Machine-learning estimates, not calculations

[surrogate r2SCAN+rVV10] film of hexagonal Cd(101̄0) on tetragonal CaCrO₄(101) (remark: this method failed a lab check: work of separation): W_sep = 0.61 J/m^2
[surrogate r2SCAN+rVV10] film of cubic CdF₂(111) on rhombohedral KNdS₂(0001): W_sep = 0.38 J/m^2